Formula & Symmetry & System & Theory & Remark & Result \\
\hline
orthorhombic NiSi(011)/tetragonal InPS4(100) interface & - & - & ML-r2SCAN+rVV10 & this method failed a lab check & ideal work of separation 1.04 J m⁻² \\
amorphous In40Ge36Ga14Sn10 oxide & - & - & ML-r2SCAN+rVV10 & a learned potential made the glass & Young's modulus 98 GPa \\
C8H17N3O4 & P21 & neutral O vacancy, O-rich & ML-r2SCAN+rVV10 & - & formation energy E_f 3.06 eV \\
Si6TcY10(21-30) slab & P6422 & - & ML-r2SCAN meta-GGA & - & specific surface energy 1.33 J m⁻² \\